formula & symmetry & method & ε$_s$ \\
\hline
MgTa$_4$O$_{11}$ & P6$_3$22 & ML-DFT (r2SCAN) & 42.0 \\